Estimated by a model fitted to DFT

CrB4(100)/Er(0001) stack / ML-r²SCAN+rVV10 / ideal work of separation: 4.79 J m⁻²
Pd4Se(001)/BeSe(100) stack / ML-r²SCAN+rVV10 (remark: this method failed a lab check: work of separation) / ideal work of separation: 2.14 J m⁻²
BaAg2(011)/YPt3(111) stack / ML-r²SCAN+rVV10 / ideal work of separation: 1.93 J m⁻²
NaCl(110)/AgCoO2(10-10) stack / ML-r²SCAN+rVV10 / ideal work of separation: 0.51 J m⁻²
Al3Sc(111)/WO3(−101) (monoclinic tungsten trioxide structure) interface / ML-r²SCAN+rVV10 (remark: this method failed a lab check: a work of adhesion's change between two substrates) / ideal work of separation: 1.43 J m⁻²
I4/mmm HfH2(112) on P63/mmc VP(10-10) / ML-r²SCAN+rVV10 / ideal work of separation: 2.43 J m⁻²
InSe(0001) (P-6m2)/Ba2PbO4(112) stack / ML-r²SCAN+rVV10 / ideal work of separation: 0.26 J m⁻²
P4/mmm MnPt(001) on Pnma LaAsTe(001) / ML-r²SCAN+rVV10 (remark: this method failed a lab check: work of separation) / ideal work of separation: 2.04 J m⁻²
CuAl(001)/CaZrO3(001) stack / ML-r²SCAN+rVV10 (remark: this method failed a lab check: work of separation) / ideal work of separation: 1.43 J m⁻²
Ti3Al(20-21)/ThRh3(111) stack / ML-r²SCAN+rVV10 / ideal work of separation: 4.48 J m⁻²
Ni2Ge(100)/Bi2In4S9(001) stack / ML-r²SCAN+rVV10 (remark: this method failed a lab check: work of separation) / ideal work of separation: 1.33 J m⁻²
LiAlGe(110)/CdSnAs2(110) stack / ML-r²SCAN+rVV10 / ideal work of separation: 1.66 J m⁻²
TaSe3(001)/AlB2-type YSi2(11-20) stack / ML-r²SCAN+rVV10 / ideal work of separation: 0.72 J m⁻²
Pm-3m TbMg(100) on I4/mcm Fe2B(101) / ML-r²SCAN+rVV10 / ideal work of separation: 3.09 J m⁻²
I4/mmm KAgO(101) on Pnma SrZnO2(100) / ML-r²SCAN+rVV10 / ideal work of separation: 0.76 J m⁻²
CaTiO3(001)/Cu3NbSe4(110) stack / ML-r²SCAN+rVV10 / ideal work of separation: 0.86 J m⁻²
Pd4Se(110)/B13C2(01-12) stack / ML-r²SCAN+rVV10 / ideal work of separation: 3.68 J m⁻²
Ba(110) on ZnGa2O4(001) (spinel structure) / ML-r²SCAN+rVV10 (remark: this method failed a lab check: a work of adhesion's change between two substrates) / ideal work of separation: 1.67 J m⁻²
Sb(0001) on MoN(10−11) (δ-MoN structure) / ML-r²SCAN+rVV10 (remark: this method has passed no lab check, and failed one on pairs that react) / ideal work of separation: 1.58 J m⁻²
IrGe4(10-10)/hexagonal GaN(10-10) stack / ML-r²SCAN+rVV10 (remark: this method failed a lab check: work of separation) / ideal work of separation: 1.76 J m⁻²
SrSn(111)/AuSn4(010) stack / ML-r²SCAN+rVV10 / ideal work of separation: 1.04 J m⁻²
Fd-3m PrPt2(110) on P63/mcm Zr5Si3(10-10) / ML-r²SCAN+rVV10 / ideal work of separation: 4.06 J m⁻²
PbF2(111)/InSe(0001) (P-6m2) stack / ML-r²SCAN+rVV10 / ideal work of separation: 0.31 J m⁻²
KMgF3(110)/Cu2WS4(001) stack / ML-r²SCAN+rVV10 / ideal work of separation: 0.23 J m⁻²
CsCl(100)/BaCu2O2(001) stack / ML-r²SCAN+rVV10 / ideal work of separation: 0.66 J m⁻²
K(110)/B-terminated VB2(0001) (aluminium diboride structure) interface / ML-r²SCAN+rVV10 (remark: this method has passed no lab check, and failed one on pairs that react) / ideal work of separation: 1.62 J m⁻²
Pnma Sb2Se3(100) on Fm-3m K2O(111) / ML-r²SCAN+rVV10 / ideal work of separation: 0.27 J m⁻²
KSmS2(10-14)/Si(100) stack / ML-r²SCAN+rVV10 / ideal work of separation: 0.95 J m⁻²
I4/mmm Pt2Si(100) on P4/mmm TiAl(110) / ML-r²SCAN+rVV10 / ideal work of separation: 3.72 J m⁻²
ErAs(100)/MoSe2(0001) stack / ML-r²SCAN+rVV10 (remark: this method failed a lab check: work of separation) / ideal work of separation: 0.51 J m⁻²
Nb3Te(111)/AlP(111)B stack / ML-r²SCAN+rVV10 (remark: this method failed a lab check: work of separation) / ideal work of separation: 2.91 J m⁻²
Sr(111) on Sc-ended ScB2(0001) (aluminium diboride structure) / ML-r²SCAN+rVV10 (remark: this method has passed no lab check, and failed one on pairs that react) / ideal work of separation: 1.39 J m⁻²